These calculated values have been blurred a little, so none is exact.

The approximate PBE0 result for the transition level ε(0/−1) measured from the VBM of F on O's site next to Ti on Zr's site in monoclinic ZrO2 (P21/c) is 5.6 eV.
Evaluating the transition level ε(0/−1) measured from the VBM for Zr incorporated on the Si sublattice ($\mathrm{Zr_{Si}}$) in α-quartz SiO$_2$ (P3$_2$21) with approximate PBE0 gives 8.59 eV.
[approximate HSE06] The transition level ε(−1/−2) measured from the VBM for a C–C defect pair ($\mathrm{C_{Ge}}$–$\mathrm{C_{Ge}}$) in Ge is 0.9 eV.
Approximate r2SCAN puts the transition level ε(+2/+1) measured from the VBM for Nb on Zr's site next to interstitial O in monoclinic ZrO2 (P21/c) (remark: Nb_Zr–O_i(+1) is lower with its parts further apart) at 0.37 eV.
With approximate HSE06, the transition level ε(+2/+1) measured from the VBM for a F–F defect pair ($\mathrm{F_{O}}$–$\mathrm{F_{O}}$) in monoclinic ZrO$_2$ (P2$_1$/c) is about 4.05 eV.
Q: What is the approximate r2SCAN transition level ε(+1/−1) measured from the VBM for a Ga-site vacancy ($\mathrm{V_{Ga}}$) in beta-Ga$_2$O$_3$ (C2/m) (remark: v_Ga(+1) can rearrange into a lower defect; the host may rearrange around v_Ga(+1); v_Ga can rearrange into a lower defect)? A: 0.87 eV.
Approximate HSE06 transition level ε(−1/−2) measured from the VBM for a vacancy–Sb defect pair ($\mathrm{V_{Ge}}$–$\mathrm{Sb_{Ge}}$) in Ge: about 0.2 eV.
The value we adopt for the approximate PBE0 transition level ε(+1/−1) measured from the VBM of a P–Hf defect pair ($\mathrm{P_{Ge}}$–$\mathrm{Hf_{Ge}}$) in α-quartz GeO$_2$ (remark: the host may rearrange around Hf_Ge–P_Ge(-1)) is about 5.43 eV.
According to approximate r2SCAN, the transition level ε(−1/−2) measured from the VBM for a Zr–Be defect pair ($\mathrm{Zr_{Al}}$–$\mathrm{Be_{Al}}$) in AlN (remark: at or just beyond a band edge in HSE06) equals about 5.13 eV.
The predicted transition level ε(+1/0) measured from the VBM for a F interstitial defect ($\mathrm{F_{i}}$) in α-quartz SiO$_2$ (remark: F_i(+1) can rearrange into a lower defect; F_i can rearrange into a lower defect), using approximate PBE0, is about 1.3 eV.
With approximate HSE06, the transition level ε(−1/−2) measured from the VBM for a vacancy–As defect pair ($\mathrm{V_{O}}$–$\mathrm{As_{Si}}$) in α-quartz SiO$_2$ (P3$_2$21) (remark: at or just beyond a band edge in HSE06) is 8.0 eV.
